Estimates for ideal, clean interfaces

formula; functional; remark; work of separation [J/m²]
V3Sb(111) (Pm-3n) with a Pt2Te3(0001) (R-3m) overlayer; ML-estimated r2SCAN+rVV10; -; 2.3
ZnGa2O4(100) (Fd-3m) with a HfGe2(010) (Cmcm) overlayer; ML-estimated r2SCAN+rVV10; this method failed a lab check: work of separation; 2.8
Cmcm ZrSi2(010) on P63/mmc Ru(10-11); ML-estimated r2SCAN+rVV10; -; 5.7
Fm-3m Cu(100) on Pm-3m AuZn(111); ML-estimated r2SCAN+rVV10; -; 2.7
GeF2(101) (P212121) with a CrCl3(0001) (R-3) overlayer; ML-estimated r2SCAN+rVV10; -; 0.2
Pb(001)/CaTiO3(001); ML-estimated r2SCAN+rVV10; this method failed a lab check: a work of adhesion's change between two substrates; 0.4
Au(110) (Fm-3m) with a Hf5Te4(110) (I4/m) overlayer; ML-estimated r2SCAN+rVV10; -; 1.7
K3OI(100) (Pm-3m) with an InBi(001) (P4/nmm) overlayer; ML-estimated r2SCAN+rVV10; this method failed a lab check: work of separation; 0.7